Rough figures, taken from calculations and perturbed at random

crystal, symmetry, case, method, remark, result
polar orthorhombic HfO2, -, vacancy of Hf next to a vacancy of O, approximate HSE06, the host may rearrange around v_Hf–v_O(+2); a lower state of v_Hf–v_O(+2) may be missing; v_Hf(0) can rearrange into a lower defect; the host may rearrange around v_Hf(0); v_Hf can rearrange into a lower defect, binding energy (attraction positive) for v_Hf(0) + v_O(+2) → v_Hf–v_O(+2) 1.66 eV
4H-SiC, P63mc, first-neighbour pair formed by one Ti atom in place of a host Si atom and the C monovacancy, approximate HSE06, -, binding energy (positive if they attract) (Ti_Si(0) + v_C(0) → Ti_Si–v_C(0)) 2.31 eV